A fitted model's guesses for known or invented materials.

Formula  Symmetry  Case  Functional  Remark  Result
C6H4CdN6O8Pb2  C2/c  -  ML-r2SCAN+rVV10  without LO-TO splitting  highest Γ-point phonon frequency 3351 cm-1
AgS16TlZn14  Imm2  Nb_Ag  ML-r2SCAN+rVV10 with HSE06 band edges  further charges may be stable  (−/0) level relative to the valence band maximum 1.97 eV
Sb2TaTi5  P-4m2  (111) face  ML-r2SCAN  -  work function φ 3.72 eV
GaLaO3  C2/m  (100) face  ML-r2SCAN  -  E_surf 0.65 J/m2
Ta3Si on top of a-ZrO2, with 7 interfacial O atoms per nm²  -  -  ML-r2SCAN  a learned potential made the glass; this method failed a lab check  gate electrode EWF 4.04 eV
Mg2SnGeP4  I-4  Sb on Sn's site  ML-HSE06  further charges may be stable  (0/+) level relative to the valence band maximum 1.69 eV
GaINa2O6  R3  Mg_Na  ML-HSE06  further charges may be stable  (0/+) level relative to the valence band maximum 3.56 eV
GaAs1−xPx (x = 0.1875)/In0.3125Ga0.6875As0.625P0.375 heterostructure grown on GaAs(001)  -  -  ML-HSE06+SOC  this method failed a lab check  conduction band offset of In0.3125Ga0.6875As0.625P0.375 with respect to GaAs0.8125P0.1875 -0.18 eV